# Neural-network predictions (not simulated directly)

We ran ML-r²SCAN on Ac and Se on each other's sites in AcIrSe3 (space group Pnma) (charge: 0) and found that its E_f (close antisite pair) is 6.3 eV.
When BL CoNiTe4 is calculated with ML-r2SCAN+rVV10 (remark: this method failed a lab check), the work of adhesion (Wad) is 0.71 J/m².
When Cu at infinite dilution in Pt (space group No. 225) is calculated with ML-r²SCAN, the solution enthalpy referenced to the pure solute element is -0.4 eV.
When a Sr2In2O5(100) (Ima2)/InP(111)B (F-43m) junction is calculated with ML-r2SCAN+rVV10 (remark: this method failed a lab check), the ideal work of separation (W_sep) is 2.7 J/m².
When Al3 Mo2 V2 (space group No. 166) is calculated with ML-r²SCAN, the formation energy is -0.2 eV/atom.
We ran ML-RPBE on the (11-21) surface of Ti2YTe (space group P63/mmc) and found that its E_ads of COOH (RPBE) is -2.6 eV.
When the GaP1−xSbx (x = 0.5)/InP1−xSbx (x = 0.25) heterojunction on a (001) Al0.875Ga0.125As substrate is calculated with ML-HSE06 with spin–orbit coupling (remark: this method failed a lab check), the barrier height for electrons going from GaP0.5Sb0.5 to InP0.75Sb0.25 is -0.6 eV.
When Ba1 Mg1 P2 Sr1 (space group No. 107) is calculated with ML-HSE06, the high-frequency dielectric constant is 7.2.
When a Ba4Sb2O(101) (I4/mmm)/WSe2(0001) (P6_3/mmc) junction is calculated with ML-r2SCAN+rVV10 (remark: this method failed a lab check), the ideal work of separation (W_sep) is 0.4 J/m².
When a (001)-oriented Ag1 As3 O14 U2 surface (space group No. 47) is calculated with ML-r²SCAN, the surface formation energy is 0.4 J/m².
When the 1L α-In2Se3 (tetrahedral In down)/Sb(0001) interface is calculated with ML-r2SCAN+rVV10 with HSE06 band edges (remark: this method failed a lab check), the Ec − EF at the interface is 0.4 eV.
We ran ML-r2SCAN+rVV10 on an YZn(110) (Pm-3m)/CaSnO3(001) (Pnma) junction (remark: this method failed a lab check) and found that its ideal work of separation (W_sep) is 3.4 J/m².
We ran ML-r2SCAN+rVV10 on monolayer ZrSe2 on Ir(100) and found that its ideal work of separation (unrelaxed) is 1.8 J/m².
When Ga1 Hf2 Mn1 (space group No. 123) is calculated with ML-r²SCAN, the elastic shear modulus is 76 GPa.
When B1 Sc6 Te5 (space group No. 12) is calculated with ML-r²SCAN, the intraband plasma frequency is 2.6 eV.
We ran ML-r2SCAN with HSE06's shift on amorphous Si–Zn–Al–Ga–O (22.8 at.% Si, 6.6 at.% Zn, 6.3 at.% Al, 1.1 at.% Ga and 63.2 at.% O) (remark: a learned potential made the glass; this method failed a lab check) and found that its predicted optical band gap (Tauc) is 5.1 eV.
We ran ML-r2SCAN+rVV10 on Ti(0001) on top of CoSi(110) (remark: this method failed a lab check) and found that its separation work is 4.4 J/m².
We ran ML-r²SCAN on Nb2WO5I6 (space group P-4m2) and found that its formation energy is -1.5 eV/atom.
When amorphous SiO2/HfO2 with an oxide layer of 75% Sr and 25% Mg is calculated with ML-r²SCAN (remark: a learned potential made the glass; this method failed a lab check; the HfO2 is largely crystalline), the change in threshold voltage is -1.01 V.
When amorphous TiZr (atomic ratio Ti:Zr = 77:23) is calculated with ML-r²SCAN (remark: a learned potential made the glass), the density ρ is 5.2 g/cm3.
We ran ML-r2SCAN+rVV10 on amorphous Zn54Si29Ti17 oxide (remark: a learned potential made the glass) and found that its E_form is -2.4 eV/atom.
When Ac2 Ba2 Ge1 S5 Zr2 (space group No. 51) is calculated with ML-r2SCAN+rVV10, the formation energy is -2.0 eV/atom.
We ran ML-r2SCAN+rVV10 on amorphous Ti–Ta–O (20.8 at.% Ti, 10.7 at.% Ta and 68.5 at.% O) (remark: a learned potential made the glass) and found that its E_form is -3.2 eV/atom.
We ran ML-r²SCAN on ordered BeSi0.5Sn0.5SbP (space group No. 33) and found that its formation energy is -0.2 eV/atom.